Au(111) on BaF2(111) (fluorite structure) by ML-r²SCAN+rVV10 with HSE06 band edges -> n-type barrier height 4.52 eV
Ir(111) on ZnF2(100) (rutile structure) by ML-r²SCAN+rVV10 with HSE06 band edges -> n-type barrier height 2.29 eV
Al₃Sc(111) in contact with Hf-terminated SrHfO₃(101) (orthorhombic perovskite type) by ML-r²SCAN+rVV10 with HSE06 band edges -> n-type barrier height 2.01 eV
Os(0001) in contact with MgTiO₃(10−14) (ilmenite type) by ML-r²SCAN+rVV10 with HSE06 band edges -> n-type barrier height 1.38 eV
Zr(0001) in contact with Hf-terminated SrHfO₃(101) (orthorhombic perovskite type) by ML-r²SCAN+rVV10 with HSE06 band edges -> n-type barrier height 1.59 eV
CoAl(110) in contact with SiO₂(001) (α-cristobalite structure) by ML-r²SCAN+rVV10 with HSE06 band edges -> n-type barrier height 3.27 eV
Pd(111) in contact with ScN(001) (rock salt type) by ML-r²SCAN+rVV10 with HSE06 band edges -> n-type barrier height 0.20 eV
Sr(111) on TiO2-ended SrTiO3(001) (cubic perovskite structure) by ML-r²SCAN+rVV10 with HSE06 band edges -> n-type barrier height -0.12 eV
Ir(111) in contact with HfSiO₄(100) (zircon type) by ML-r²SCAN+rVV10 with HSE06 band edges -> n-type barrier height 3.27 eV
Ni(001) in contact with KTaO₃(110) (cubic perovskite type) by ML-r²SCAN+rVV10 with HSE06 band edges -> n-type barrier height -0.17 eV
Pb(111) in contact with BAs(110) (zinc blende type) by ML-r²SCAN+rVV10 with HSE06 band edges -> n-type barrier height 1.50 eV
Ca(001) in contact with LaOCl(001) (matlockite type) by ML-r²SCAN+rVV10 with HSE06 band edges -> n-type barrier height 0.49 eV
W(110) in contact with La₂O₃(0001) (A-type sesquioxide type) by ML-r²SCAN+rVV10 with HSE06 band edges -> n-type barrier height 1.45 eV
CuZn(110) in contact with MgGa₂O₄(001) (spinel type) by ML-r²SCAN+rVV10 with HSE06 band edges -> n-type barrier height 1.69 eV
Mo(110) on BN(110) (zinc blende structure) by ML-r²SCAN+rVV10 with HSE06 band edges -> n-type barrier height 3.23 eV
Tl(0001) in contact with Sc₂Si₂O₇(110) (thortveitite type) by ML-r²SCAN+rVV10 with HSE06 band edges -> n-type barrier height 1.53 eV